Surrogate-model predictions

According to ML-estimated r²SCAN+rVV10, Ti2GaC(0001) [P6_3/mmc] on top of Cu3Sn(100) [Pmmn] has an interface separation energy of 3.73 J/m². At the ML-estimated r²SCAN+rVV10 level, P4/nmm InBi(001) on Pm-3n V3Si(100) shows an interface separation energy of 1.99 J/m². According to ML-estimated r²SCAN+rVV10, BaMoO3(100) [Pm-3m] on top of LaMg2(100) [Fd-3m] has an interface separation energy of 2.22 J/m². According to ML-estimated r²SCAN+rVV10, Ta2AlC(0001) [P6_3/mmc] on top of TiAlN2(001) [P4/mmm] [rock salt (100)] has an interface separation energy of 3.29 J/m². According to ML-estimated r²SCAN+rVV10, Ir3Ge7(100) [Im-3m] on top of YNiBi(100) [F-43m] (remark: this method failed a lab check: work of separation) has an interface separation energy of 2.1 J/m². According to ML-estimated r²SCAN+rVV10, Ba2MgWO6(111) [Fm-3m] on top of Al4C3(0001) [R-3m] has an interface separation energy of 1.11 J/m². According to ML-estimated r²SCAN+rVV10, Ga(111) [Cmce] on top of WC(10-10) [P-6m2] has an interface separation energy of 2.42 J/m². At the ML-estimated r²SCAN+rVV10 level, Co2FeAl(110) [Fm-3m] on top of TiSi2(001) [Fddd] shows an interface separation energy of 3.91 J/m². At the ML-estimated r²SCAN+rVV10 level, Ni3Sn4(100) [C2/m] on top of In2Ge2O7(110) [C2/m] (remark: this method failed a lab check: work of separation) shows an interface separation energy of 1.4 J/m². At the ML-estimated r²SCAN+rVV10 level, Pt2Ge(10-10) [P-62m] on top of K2PtCl4(201) [P4/mmm] (remark: this method failed a lab check: work of separation) shows an interface separation energy of 0.55 J/m². According to ML-estimated r²SCAN+rVV10, Al(110) [Fm-3m] on top of OsAl2(110) [I4/mmm] (remark: this method failed a lab check: work of separation) has an interface separation energy of 2.94 J/m². According to ML-estimated r²SCAN+rVV10, NiAl(110) [Pm-3m] on top of Lu(10-10) [P6_3/mmc] has an interface separation energy of 3.08 J/m². At the ML-estimated r²SCAN+rVV10 level, V(110) on SnO(001) (litharge structure) (remark: this method failed a lab check: a work of adhesion's change between two substrates) shows a work of interfacial separation per unit area of 1.56 J/m². At the ML-estimated r²SCAN+rVV10 level, ZnSe(110) [F-43m] on top of YPtSb(110) [F-43m] shows an interface separation energy of 0.87 J/m². According to ML-estimated r²SCAN+rVV10, Hf3AlN(001) [Cmcm] on top of Rh(110) [Fm-3m] has an interface separation energy of 5.16 J/m². According to ML-estimated r²SCAN+rVV10, Mo2GaC(0001) [P6_3/mmc] on top of LaNi2(111) [Fd-3m] has an interface separation energy of 3.11 J/m². At the ML-estimated r²SCAN+rVV10 level, V3B4(001) [Immm] on top of InBi(001) [P4/nmm] shows an interface separation energy of 2.36 J/m². According to ML-estimated r²SCAN+rVV10, TiSi2(010) [Fddd] on top of Pt(111) [Fm-3m] has an interface separation energy of 4.95 J/m². At the ML-estimated r²SCAN+rVV10 level, Ta3S2(010) [Aem2] on top of Cu2ZnGeSe4(001) [I-42m] (remark: this method failed a lab check: work of separation) shows an interface separation energy of 0.38 J/m². According to ML-estimated r²SCAN+rVV10, Cmcm Nb2B3(010) on C2/m TaAs2(20-1) has an interface separation energy of 3.44 J/m². At the ML-estimated r²SCAN+rVV10 level, Pd(111) [Fm-3m] on top of ScTaO4(110) [P2/c] (remark: this method failed a lab check: work of separation) shows an interface separation energy of 1.17 J/m². According to ML-estimated r²SCAN+rVV10, MoP(10-10) [P-6m2] on top of Co2MnSn(100) [Fm-3m] has an interface separation energy of 3.98 J/m². According to ML-estimated r²SCAN+rVV10, PdCoO2(0001) [R-3m] on top of Ti2InN(0001) [P6_3/mmc] has an interface separation energy of 6.81 J/m². According to ML-estimated r²SCAN+rVV10, MnSb(10-10) [P6_3/mmc] on top of CaIn2P2(10-10) [P6_3/mmc] (remark: this method failed a lab check: work of separation) has an interface separation energy of 0.85 J/m². At the ML-estimated r²SCAN+rVV10 level, Pb(001) on ZrO2(101) (tetragonal zirconia structure) (remark: this method failed a lab check: a work of adhesion's change between two substrates) shows a work of interfacial separation per unit area of 0.41 J/m². According to ML-estimated r²SCAN+rVV10, InGaSb2(001) [P-4m2] [zincblende (100)] on top of InSb(100) [F-43m] has an interface separation energy of 1.57 J/m². At the ML-estimated r²SCAN+rVV10 level, Mo5Si3(110) [I4/mcm] on top of PbO(100) [Pbcm] (remark: this method failed a lab check: work of separation) shows an interface separation energy of 0.91 J/m². According to ML-estimated r²SCAN+rVV10, W(110) [Im-3m] on top of ZrC(100) [Fm-3m] has an interface separation energy of 3.68 J/m². According to ML-estimated r²SCAN+rVV10, KCl(100) [Fm-3m] on top of ScPdSb(100) [F-43m] has an interface separation energy of 0.63 J/m². At the ML-estimated r²SCAN+rVV10 level, I4/mmm Ba2ZrS4(101) on Pmmn CrSBr(001) shows an interface separation energy of 0.3 J/m². According to ML-estimated r²SCAN+rVV10, NbTe4(111) [P4/mcc] on top of MgB9N(0001) [R-3m] (remark: this method failed a lab check: work of separation) has an interface separation energy of 1.52 J/m². At the ML-estimated r²SCAN+rVV10 level, the Sb(0001)/B-ended MgB2(0001) interface (remark: this method has passed no lab check, and failed one on pairs that react) shows a work of interfacial separation per unit area of 1.42 J/m².